Machine-learning estimates, not calculations

crystal  theory  remark  work of separation [J/m²]
Pm-3m VTc(100) on R-3m Bi2Se3(0001)  ML-estimated r²SCAN+rVV10  this method failed a lab check: work of separation  2.65
NiAs(10-10) (P6_3/mmc) on a Bi2MgO6(101) (P4_2/mnm) substrate  ML-estimated r²SCAN+rVV10  this method failed a lab check: work of separation  2.6
Ta(110) (Im-3m) on a CdTe(111)B (F-43m) substrate  ML-estimated r²SCAN+rVV10  this method failed a lab check: work of separation  2.26
TiSi2(010) (Fddd) on a SrMg2As2(10-11) (P-3m1) substrate  ML-estimated r²SCAN+rVV10  this method failed a lab check: work of separation  1.12
Y2Ge2O7(001) (P4_32_12) on an InOF(011) (Fddd) substrate  ML-estimated r²SCAN+rVV10  -  1.74
LuMg(110) (Pm-3m) on an Ir4Si5(001) (P2_1/m) substrate  ML-estimated r²SCAN+rVV10  -  3.55
Rh(111) (Fm-3m) on a Sr2PdO3(001) (Immm) substrate  ML-estimated r²SCAN+rVV10  this method failed a lab check: work of separation  1.1
BiTi8O7(010) (Cmmm) on a CuPN2(110) (I-42d) substrate  ML-estimated r²SCAN+rVV10  this method failed a lab check: work of separation  2.27